Crystal, Space group, Case, Functional, Remark, Result
C10H5ClO3, P-1, -, ML-HSE06, -, estimated band gap 3.09 eV
Mn2Si (manganese silicide), #189, (10-12) surface, ML-r²SCAN, -, surface energy per unit area 1.78 J/m2
K4HgSb2 (potassium mercury antimonide), #166, -, ML-r2SCAN+rVV10, without LO-TO splitting, highest Γ-point phonon frequency 198 cm⁻¹
ML zirconium trisulfide/titanium disulfide interface, -, -, ML-r2SCAN+rVV10, -, work per unit area to rigidly separate the interface 0.27 J/m2
La32Sb22S46 glass, -, -, ML-r²SCAN, a learned potential made the glass, static relative permittivity εr 26.8
Mn, #217, Ga as a dilute alloying solute, ML-r²SCAN, -, solution energy relative to the elemental solute -0.76 eV
GeSi2Se6, #118, -, ML-r2SCAN+rVV10, -, estimated band gap 1.62 eV
NdCuOSe, #129, -, ML-r²SCAN, -, E_form -2.16 eV atom⁻¹
BeCdGe2P4, #82, H at an interstitial site (H_i), "an ML model of the study of a defect (r2SCAN, against HSE06's band edges)", further charges may be stable, "E_form (mid-gap Fermi level, growth conditions favoring the defect) 1.70 eV"
β-Ga2O3(001) with a RhPb2 overlayer, -, -, ML-r2SCAN with HSE06 band edges, this method failed a lab check, barrier height ΦBn 0.81 eV
Nb2B3, Cmcm, -, ML-r²SCAN, -, ωp 5.60 eV
LaSc8InO15, P21, -, ML-r²SCAN, without LO-TO splitting, highest Γ-point phonon frequency 689 cm⁻¹
CaGeSiO5(100), #15, from the bulk band edges, ML-r²SCAN, -, ionization energy 7.28 eV
"In0.4375Ga0.5625As0.1875P0.8125/Al0.25Ga0.75P0.6875Sb0.3125 heterostructure, coherently strained to (110)-oriented GaAs", -, -, ML-HSE06 with spin–orbit coupling, this method failed a lab check, VBO (In0.4375Ga0.5625As0.1875P0.8125 − Al0.25Ga0.75P0.6875Sb0.3125) -0.38 eV
La-Ni-Bi compound LaNiBi, #216, -, ML-r²SCAN, -, static relative permittivity 25.4
Sr-Co-Ga compound Sr3Co2Ga3, #63, -, ML-r²SCAN, -, ωp 1.95 eV
orthorhombic distrontium silicide (100)/tetragonal AlInP2(100) [zincblende (110)], -, -, ML-r2SCAN+rVV10 with HSE06 band edges, -, VBO (Sr2Si − AlInP2) 0.78 eV
6H-SiC(0001) with a Ti2In5 overlayer, -, -, ML-r²SCAN, -, interfacial energy γ 1.50 J/m2
Hf3Zr3Ti2O16 (hafnium zirconium titanium oxide), #148, -, ML-r2SCAN+U, -, E_form -3.65 eV atom⁻¹
LiIn2Ga2As3Te2, #119, "neutral missing Te atom (V_Te), Te-rich conditions", ML-r2SCAN+rVV10, -, E_f 2.45 eV
(ZrO2)0.92(HfO2)0.08 glass, -, -, ML-r2SCAN+rVV10, a learned potential made the glass, Young's modulus E 142 GPa
"InxGa1−xAs (x = 0.6875)/In0.125Al0.8125Ga0.0625As0.625Sb0.375 heterostructure, coherently strained to (001)-oriented In0.6875Ga0.3125As", -, -, ML-HSE06 with spin–orbit coupling, this method failed a lab check, VBO (In0.6875Ga0.3125As − In0.125Al0.8125Ga0.0625As0.625Sb0.375) 0.02 eV
glassy Ca73Zr22Co5, -, -, ML-r²SCAN, a learned potential made the glass; the modulus is about 15% above a fully relaxed glass's, Young's modulus E 20.8 GPa
Ga4Sn3GeO14, #14, -, ML-r²SCAN, -, r2SCAN-BTE orientationally averaged lattice thermal conductivity at 300 K in the isotopically pure limit 8.5 W/m·K